crystal  method  remark  effective work function [eV]
crystalline MoOs on amorphous HfO2 with 2 O/nm² between them  ML-r2SCAN meta-GGA  a learned potential made the glass; this method failed a lab check  4.45
largely disordered Si3Ti/a-SiO2 interface  ML-r2SCAN meta-GGA  a learned potential made the glass; this method failed a lab check  4.10
Cr3V/a-HfO2 interface  ML-r2SCAN meta-GGA  a learned potential made the glass; this method failed a lab check  3.88
PdTc on amorphous HfO2  ML-r2SCAN meta-GGA  a learned potential made the glass; this method failed a lab check  4.41